Machine-learning estimates, not calculations

| crystal | method | remark | work of separation [J/m²] |
|---|---|---|---|
| Cu3Au-type PaIr3(111) covered by tetragonal WSi2(110) | ML-estimated r²SCAN+rVV10 | - | 4.1 |
| Al(111) on TiSi-ended Ti5Si3(10−11) (Mn5Si3 structure) | ML-estimated r²SCAN+rVV10 | this method has passed no lab check, and failed one on pairs that react | 2.5 |
| stannite Cu2CdSnTe4(001) covered by orthorhombic Cr3C2(001) | ML-estimated r²SCAN+rVV10 | this method failed a lab check: work of separation | 2.12 |
| R-3 ZnTiO3(0001) on Fm-3m Rb2Se(111) | ML-estimated r²SCAN+rVV10 | - | 0.69 |
| monoclinic NbTe2(20-1) covered by cubic SrHg(111) | ML-estimated r²SCAN+rVV10 | - | 1.21 |
| fcc Co(111) covered by tetragonal TiGa3(001) | ML-estimated r²SCAN+rVV10 | - | 3.97 |
| orthorhombic PtSi(101) covered by cubic NiAl(110) | ML-estimated r²SCAN+rVV10 | - | 2.96 |
| cubic V3Sb(111) covered by pyrochlore Bi2Ru2O7(111) | ML-estimated r²SCAN+rVV10 | - | 4.52 |
| rhombohedral RbHoS2(0001) covered by rhombohedral KErS2(0001) | ML-estimated r²SCAN+rVV10 | - | 1.29 |
| orthorhombic CuTe(001) covered by hexagonal Ti(0001) | ML-estimated r²SCAN+rVV10 | - | 2.1 |
| hexagonal Pt2B(0001) covered by tetragonal CuAl2(101) | ML-estimated r²SCAN+rVV10 | - | 3.8 |
| Fm-3m Ni(100) on R-3m LaSb5O12(10-14) | ML-estimated r²SCAN+rVV10 | this method failed a lab check: work of separation | 1.98 |
| Pm-3m TiRu(110) on P42/mnm TiO2(110) | ML-estimated r²SCAN+rVV10 | this method failed a lab check: work of separation | 2.64 |
| P6/mmm SrAg5(10-10) on I41/amd YSi2(103) | ML-estimated r²SCAN+rVV10 | - | 1.47 |
| rhombohedral La2GeI2(0001) covered by orthorhombic ZrTe5(010) | ML-estimated r²SCAN+rVV10 | this method failed a lab check: work of separation | 0.19 |
| Fm-3m Pb(100) on I4/mmm Sr4As2O(001) | ML-estimated r²SCAN+rVV10 | this method failed a lab check: work of separation | 0.74 |